Machine-learning estimates, not calculations

{"compound": "PaAs(100)/Ti(0001) interface", "method": "estimated r2SCAN+rVV10", "ideal work of separation (W_sep) [J/m²]": 3.13}
{"compound": "ZnTe(110)/Na₃OCl(100) interface", "method": "estimated r2SCAN+rVV10", "ideal work of separation (W_sep) [J/m²]": 0.47}
{"compound": "Fm-3m Na2O(111) on P41212 TeO2(101)", "method": "estimated r2SCAN+rVV10", "ideal work of separation (W_sep) [J/m²]": 0.8}
{"compound": "Lu(10-10)/Zr₂InN(0001) interface", "method": "estimated r2SCAN+rVV10", "ideal work of separation (W_sep) [J/m²]": 3.02}
{"compound": "Ni₃C(11-23)/Ni₂Ge(001) interface", "method": "estimated r2SCAN+rVV10", "ideal work of separation (W_sep) [J/m²]": 3.81}
{"compound": "Pm-3m TmIn3(111) on P6/mmm LaZn5(0001)", "method": "estimated r2SCAN+rVV10", "ideal work of separation (W_sep) [J/m²]": 2.18}
{"compound": "Ti₅Si₃(10-10)/SiO₂(100) (I-42d) interface", "method": "estimated r2SCAN+rVV10", "remark": "this method failed a lab check: work of separation", "ideal work of separation (W_sep) [J/m²]": 3.18}
{"compound": "Ti₆O(10-10)/YIr₂(111) interface", "method": "estimated r2SCAN+rVV10", "ideal work of separation (W_sep) [J/m²]": 5.2}
{"compound": "ZrGe(001)/NbPd₃(101) interface", "method": "estimated r2SCAN+rVV10", "ideal work of separation (W_sep) [J/m²]": 3.55}
{"compound": "HoHg(100)/cubic LaAlO₃(110) interface", "method": "estimated r2SCAN+rVV10", "remark": "this method failed a lab check: work of separation", "ideal work of separation (W_sep) [J/m²]": 2.14}
{"compound": "MgAu(111)/NaF(100) interface", "method": "estimated r2SCAN+rVV10", "remark": "this method failed a lab check: work of separation", "ideal work of separation (W_sep) [J/m²]": 0.55}
{"compound": "Li(110)/Hf₂Si(001) interface", "method": "estimated r2SCAN+rVV10", "ideal work of separation (W_sep) [J/m²]": 2.04}
{"compound": "IrO₂(110)/RbN₃(001) interface", "method": "estimated r2SCAN+rVV10", "remark": "this method failed a lab check: work of separation", "ideal work of separation (W_sep) [J/m²]": 1.49}
{"compound": "Ta₂N(0001)/Cu₃Al(100) interface", "method": "estimated r2SCAN+rVV10", "ideal work of separation (W_sep) [J/m²]": 4.38}
{"compound": "P6222 NbSi2(0001) on Pm-3n Nb3Au(111)", "method": "estimated r2SCAN+rVV10", "ideal work of separation (W_sep) [J/m²]": 3.73}
{"compound": "I-43d Bi4Si3O12(110) on Pm-3m SrZrO3(110)", "method": "estimated r2SCAN+rVV10", "ideal work of separation (W_sep) [J/m²]": 1.15}
{"compound": "FeAs₂(010)/Si₂N₂O(110) interface", "method": "estimated r2SCAN+rVV10", "ideal work of separation (W_sep) [J/m²]": 1.06}
{"compound": "P21/m Ir4Si5(001) on Pnnm InS(101)", "method": "estimated r2SCAN+rVV10", "remark": "this method failed a lab check: work of separation", "ideal work of separation (W_sep) [J/m²]": 1.77}
{"compound": "SrSn(001)/RuO₂(100) interface", "method": "estimated r2SCAN+rVV10", "ideal work of separation (W_sep) [J/m²]": 2.15}
{"compound": "CoSi(100)/Nb₃Sn(110) interface", "method": "estimated r2SCAN+rVV10", "ideal work of separation (W_sep) [J/m²]": 4.6}
{"compound": "CaTiO₃(010)/Ag₂O₃(010) interface", "method": "estimated r2SCAN+rVV10", "ideal work of separation (W_sep) [J/m²]": 1.93}
{"compound": "Al₃Sc(111)/tugarinovite-structured WO₂(100) interface", "method": "estimated r2SCAN+rVV10", "remark": "this method has passed no lab check, and failed one on pairs that react", "separation work [J/m²]": 2.19}
{"compound": "TaB(010)/α-W(111) interface", "method": "estimated r2SCAN+rVV10", "ideal work of separation (W_sep) [J/m²]": 5.54}
{"compound": "Pd₃S(110)/ZnSiAs₂(110) interface", "method": "estimated r2SCAN+rVV10", "remark": "this method failed a lab check: work of separation", "ideal work of separation (W_sep) [J/m²]": 1.92}